# Values estimated by a neural network for materials that may not exist (not first-principles results)

1. a-HfO₂–largely disordered La₃Mo interface: ML-DFT (r2SCAN) (remark: a learned potential made the glass) work of separation with slabs frozen at the interface geometry 3.48 J m-2
2. Ca₄P₂O(001) (I4/mmm)/InAs(110) (F4̄3m) interface, coincidence cell 2: ML-r²SCAN+rVV10 with HSE06 band edges VBO (Ca₄P₂O relative to InAs) -0.26 eV
3. ZrMo7Sr4Si12 [P4/mmm]: ML-DFT (r2SCAN) G-modulus 69 GPa
4. amorphous La₂O₃–Ta₂O₅ (80 mol% La₂O₃, 20 mol% Ta₂O₅): ML-r²SCAN+rVV10 (remark: a learned potential made the glass) tensile modulus 83 GPa
5. Mg on AlGaN2(10-10): ML-DFT (r2SCAN) interfacial energy γ 0.11 J m-2
6. Ca23CrHf4O32 [P2/m], (010) surface, from the bulk band edges: ML-hybrid DFT (HSE06) ionization potential 3.16 eV
7. Sr₂SeO₅ [No. 63]: ML-hybrid DFT (HSE06) predicted band-gap energy 3.39 eV
8. Pb₂RbK [No. 142], temperature: 300: ML-r²SCAN+rVV10 isotropic average of the lattice thermal conductivity tensor at 300 K without isotopic disorder (phonon Boltzmann equation, r2SCAN meta-GGA) 0.303 W m⁻¹ K⁻¹
9. SnTi₄Pa₂Ge₆C₃ [No. 8]: ML-hybrid DFT (HSE06) predicted band-gap energy 0.00 eV
10. amorphous Mo₆₃Ti₂₂Ni₁₅ (at.%): ML-DFT (r2SCAN) (remark: a learned potential made the glass; the modulus is about 15% above a fully relaxed glass's) tensile modulus 141 GPa
11. HfNiY₃N₅ [No. 160]: ML-hybrid DFT (HSE06) predicted band-gap energy 1.28 eV
12. Ti4Cu5Bi5As6Se30 [P-1], (21-1) surface: ML-r²SCAN+rVV10 ionization potential 5.20 eV
13. PrBr₃(101̄1) (P6₃/m)/SrO₂(001) (I4/mmm) interface: ML-r²SCAN+rVV10 with HSE06 band edges (remark: 4f levels left out) VBO (PrBr₃ relative to SrO₂) -1.43 eV
14. MoCaSr₂O₆ [No. 14], at 300 kelvin: ML-DFT (r2SCAN) isotopically pure lattice thermal conductivity 2.45 W m⁻¹ K⁻¹
15. CdLiCl₃ [No. 148], (011̄2) face: ML-DFT (r2SCAN) surface formation energy 0.22 J m-2
16. AgSrTe₂O₇ [No. 40], (100) face, from the bulk band edges: ML-DFT (r2SCAN) ionization potential 5.35 eV